* magnesium gallium bismuth selenide Mg8Ga7BiSe20 (space group #33), at 300 K: ML-r2SCAN+rVV10 volumetric heat capacity at constant volume 1.54 MJ/(m³ K)
* manganese chromium selenide MnCrSe4 (space group #6): ML-r2SCAN meta-GGA T_D 226 K
* zinc tin nitride Zn3Sn2N2 (space group #11): ML-r2SCAN+rVV10 λ_dip (reflectance) 526 nm
* chromium thorium selenide CrThSe3 (space group #62): ML-r2SCAN meta-GGA vibrational Helmholtz free energy at 100 K 18.2 meV/atom
* strontium gallium antimonide Sr3Ga4Sb4 (space group #71): ML-r2SCAN meta-GGA imaginary permittivity ε″ at 633 nm 16.1
* C13H23BN2 (space group #4): ML-HSE06 hybrid DFT estimated minimum direct band gap 5.28 eV
* Au2Rh5SiNi2 (space group #127): ML-r2SCAN meta-GGA negative ratio of transverse to axial strain 0.351
* Zn2InPN4 (space group #82): ML-r2SCAN meta-GGA longitudinal piezoelectric e constant maximised over direction 0.68 C m⁻²
* Tb6Mg12SbTe10PtBr11 (space group #115): ML-r2SCAN+rVV10 (remark: 4f moments left out) magnetic moment per atom 0.000 μB per atom
* Cd4SeS3 (space group Pmn21), Zn on Cd's site: ML-r2SCAN+rVV10, against HSE06's band edges ionization energy of the deepest defect level, measured from the nearer band edge 0.276 eV
* NaSr3Gd(AsO4)3F (space group #147), at 300 K: ML-r2SCAN meta-GGA frequency at 50% cumulative lattice thermal conductivity 42.4 cm^-1
* amorphous Al–Ge–Se (9 at.% Al, 17 at.% Ge and 74 at.% Se): ML-r2SCAN+rVV10 (remark: a learned potential made the glass) ⟨CN⟩ 2.6
* Ga4Sb3P (space group #215): ML-r2SCAN+rVV10 and r2SCAN (k_t²)_max 0.50 %
* InSe (space group Fm-3m), (111) surface: ML-r2SCAN meta-GGA mean in-plane tensile surface stress 1.29 N/m
* intermetallic TiPd5Ru (space group #123): ML-r2SCAN meta-GGA mean atomic volume 15.0 Å^3/atom
* orthorhombic inverse perovskite Ca3GeO (space group #62): ML-r2SCAN meta-GGA vibrational Helmholtz free energy at 1000 K -353 meV/atom